Task: estimate the ML-r2SCAN+rVV10 with HSE06 band edges result for the orthorhombic Cu₃Sn(021)/sodium aurate (010) [Pmmm] contact (remark: this method failed a lab check).
Answer: n-type SBH 0.8 eV

Task: estimate the ML-r2SCAN result for a PaSmC₂(011̄8) slab in R3̄m.
Answer: electron work function 2.6 eV

Task: estimate the ML-r2SCAN result for Ge and Ru on each other's sites in Ru₂LaGe₂ in I4/mmm (charge: 0).
Answer: total energy change on exchanging the positions of two nearby atoms 3.5 eV

Task: estimate the ML-r2SCAN with HSE06 band edges result for PdCu₃ on H-terminated diamond(100) (remark: this method failed a lab check).
Answer: n-type SBH 4.9 eV

Task: estimate the ML-r2SCAN with HSE06 band edges result for Ra_Ni in NiRaO₃ in R3̄m (remark: further charges may be stable).
Answer: charge-state transition level (0/+) referenced to the VBM 1.3 eV

Q: What does ML-r2SCAN+U give for UTlO₃ in Pm3̄m (at 300 K)?
A: The monoisotopic lattice thermal conductivity is 5 W/mK.

Q: What does ML-r2SCAN give for a dilute Al solute in elemental tin (Sn) in I4₁/amd?
A: The enthalpy of solution from the pure element is 0.4 eV.

Task: estimate the ML-r2SCAN result for Rh₃RuGaSc₃ in P3.
Answer: G 63 GPa